formula	space group	case	functional	remark	result
Ba₂Ni₁₂Pt₇	P6̄, #174	-	ML-r2SCAN	-	predicted bandgap energy 0.0 eV
amorphous Si₀.₄₂Sc₀.₂₁Mg₀.₂₁Al₀.₁₆O₁.₆₀₅	-	-	ML-r2SCAN	a learned potential made the glass	predicted bandgap with tail states 4.3 eV
Mg2GeSe4	Pnma	(100) surface, from the bulk band edges	ML-HSE06	-	ionization potential (IP) 7.1 eV
RbUSe₂Cl	P2₁/m, #11	-	ML-r²SCAN+rVV10	-	effective mass of holes 5 mₑ
Ca₂Y₂O₅	P3̄m1, #164	-	ML-r2SCAN	-	effective mass of holes 1.9 mₑ
Ti₅Ga₃	P6₃/mcm, #193	neutral Ti vacancy defect, Ti-rich conditions	ML-r2SCAN	-	E_f 2.4 eV
La₃YbNbV₃O₁₆(211) surface	I4mm, #107	-	ML-r2SCAN	-	ionization potential (IP) 6.7 eV
Co₅RhPt₆	Immm, #71	-	ML-r2SCAN	-	predicted bandgap energy 0.0 eV
Cs₂NiAsSe₄(100) surface	I4̄, #82	-	ML-r2SCAN	-	ionization potential (IP) 4.5 eV
MgAg₂SnSe₃S	Pmn2₁, #31	-	ML-r2SCAN	-	average lattice thermal conductivity κ_L at 300 K without isotope scattering (Boltzmann transport equation, r2SCAN) 0.6 W/mK
BiSc₀.₂₅Al₀.₇₅O₃/AgSbO₃ heterojunction, coherently strained to (001)-oriented SrTiO₃	-	-	an ML model of a dielectric-dependent hybrid + SOC	this method failed a lab check	conduction-band offset (second layer minus the first layer) -2.1 eV
Sr₃Al₂SnGe(100) surface	Imm2, #44	-	ML-r2SCAN	-	surface energy γ 0.8 J m-2
BaMgTe₂	C2/m, #12	-	ML-r²SCAN+rVV10	without LO-TO splitting	highest phonon wavenumber at q = 0 (without LO–TO splitting) 275 cm⁻¹
C₁₀F₁₃O₁₁Pr(110) surface	P1̄, #2	from the bulk band edges	ML-HSE06	4f levels left out	ionization potential (IP) 8.8 eV
In0.3125Ga0.6875Sb/In0.25Ga0.75As0.5Sb0.5 on GaAs0.0625Sb0.9375(001)	-	-	ML-HSE06 + SOC	this method failed a lab check	conduction-band offset (second layer minus the first layer) -0.4 eV
Ba₈Rh₂Ir(100) surface	C2/m, #12	-	ML-RPBE	-	hydrogen adsorption energy calculated with the RPBE functional -0.5 eV